Properties predicted by machine learning for possibly hypothetical materials (not first-principles results).

a-Ca0.6Zr0.26Al0.07Si0.07O1.36 by ML-r2SCAN+rVV10 (remark: a learned potential made the glass) => formation energy per atom (E_form) -3.35 eV atom⁻¹
V3Sn(110) [Pm-3n]/Al(100) [Fm-3m] by ML-r2SCAN+rVV10 (remark: this method failed a lab check) => separation work 4.60 J m-2
(11-21) Cu3Sb2Te surface in P-6m2 by ML-r2SCAN+rVV10 => vacuum work function 4.71 eV
LiNb3O8 in Cmcm, chlorine incorporated on the oxygen sublattice by ML-HSE06 (remark: further charges may be stable) => transition level ε(0/+) measured from the VBM 3.85 eV
Al0.1875Ga0.8125As/Hg0.4375Mg0.5625Te on InP(001) by ML-HSE06+SOC (remark: this method failed a lab check) => barrier height for holes going from Al0.1875Ga0.8125As to Hg0.4375Mg0.5625Te -0.09 eV
monolayer phosphorene on NiAl(110) by ML-r2SCAN+rVV10 with HSE06 band edges (remark: this method failed a lab check) => electron barrier height 0.46 eV
Mg2SnGeP4 in I-4 by ML-r2SCAN => effective mass (holes) 0.63 m_0
La4Mg9Ga6Ag6Pd12 in I4mm by ML-r2SCAN => predicted band gap Eg 0.00 eV